# Properties predicted by machine learning for real and hypothetical materials

- Ca(111) on YF3(111) (β-YF3 structure): ML-r²SCAN+rVV10 (remark: this method failed a lab check) work of separation 0.89 J/m²
- Sc₃InP₆S₂₅ (No. 2): ML-r²SCAN+rVV10 shear modulus 10.1 GPa
- MgV5W6 (Immm): ML-r²SCAN plasma frequency 4.47 eV
- InP/Al0.0625Ga0.9375As0.75Sb0.25 on GaAs(001): ML-HSE06 + spin-orbit coupling (remark: this method failed a lab check) electron barrier from the first layer into the second 0.23 eV